Estimated by a model fitted to DFT

Sr (111)/O-terminated PtCoO2 (0001) interface by ML-estimated r2SCAN+rVV10 (remark: this method has passed no lab check, and failed one on pairs that react) => reversible work per unit area to separate the interface into two free surfaces 4.58 J m⁻²
Rh (111)/BaO-terminated BaSnO3 (001) interface by ML-estimated r2SCAN+rVV10 (remark: this method failed a lab check: a work of adhesion's change between two substrates) => reversible work per unit area to separate the interface into two free surfaces 0.93 J m⁻²
zircon-type TbVO4 (100)/trigonal MgCl2 (0001) interface by ML-estimated r2SCAN+rVV10 => work per unit area to separate the interface into two free surfaces 0.3 J m⁻²
trigonal BaMg2As2 (10-11)/α-Mg3Sb2 (01-11) interface by ML-estimated r2SCAN+rVV10 => work per unit area to separate the interface into two free surfaces 0.58 J m⁻²
tetragonal Bi2O2Se (101)/rhombohedral Bi2GeTe4 (0001) interface by ML-estimated r2SCAN+rVV10 => work per unit area to separate the interface into two free surfaces 0.32 J m⁻²
fcc Ni (100)/orthorhombic Ca2Sn (100) interface by ML-estimated r2SCAN+rVV10 (remark: this method failed a lab check: work of separation) => work per unit area to separate the interface into two free surfaces 2.01 J m⁻²
MoSi2-type TaNi2 (001)/hexagonal BeO (10-10) interface by ML-estimated r2SCAN+rVV10 (remark: this method failed a lab check: work of separation) => work per unit area to separate the interface into two free surfaces 1.19 J m⁻²
orthorhombic ZrSi (001)/monoclinic TaON (111) interface by ML-estimated r2SCAN+rVV10 (remark: this method failed a lab check: work of separation) => work per unit area to separate the interface into two free surfaces 1.95 J m⁻²